Be3Cd3Ag4S12 (I41/a) (at 300 K) was studied in ML-r²SCAN, where its isochoric volumetric heat capacity equals 1.83 MJ/(m³ K).

UBa3O6 (R-3) (calculated at 300 K) was studied in ML-r²SCAN, where its isochoric volumetric heat capacity equals 1.80 MJ/(m³ K).

Within ML-r²SCAN, Cr5LiS8 (C2/m) (calculated at 300 K) is found to have an isochoric volumetric heat capacity of 2.09 MJ/(m³ K).

Ba3Mg3As2N2 (P63/mmc) (at 300 K) was studied in ML-r²SCAN+rVV10, where its isochoric volumetric heat capacity equals 1.61 MJ/(m³ K).

TiHf6BaN10 (I4/mmm) (calculated at 300 K) was studied in ML-r²SCAN, where its isochoric volumetric heat capacity equals 2.39 MJ/(m³ K).

Al2LiNaTe4 (P-1) (calculated at 300 K) was studied in ML-r²SCAN, where its isochoric volumetric heat capacity equals 1.24 MJ/(m³ K).

ScAl3InGa3P8 (C2/m) (at 300 K) was studied in ML-r²SCAN, where its isochoric volumetric heat capacity equals 1.70 MJ/(m³ K).

Cu4Mg2Si2TeSe6S (P63/mmc) (calculated at 300 K) was studied in ML-r²SCAN, where its isochoric volumetric heat capacity equals 1.73 MJ/(m³ K).

Within ML-r²SCAN, Au7GaS2O18 (P4/mbm) (calculated at 300 K) is found to have an isochoric volumetric heat capacity of 2.27 MJ/(m³ K).

Within ML-r²SCAN, AgBaO2 (P-1) (calculated at 300 K) is found to have an isochoric volumetric heat capacity of 2.07 MJ/(m³ K).

Within ML-r²SCAN+rVV10, Ba2Ca3SnS6 (C2/m) (at 300 K) is found to have an isochoric volumetric heat capacity of 1.48 MJ/(m³ K).

CuBi3BaS6 (Pmc21) (calculated at 300 K) was studied in ML-r²SCAN, where its isochoric volumetric heat capacity equals 1.55 MJ/(m³ K).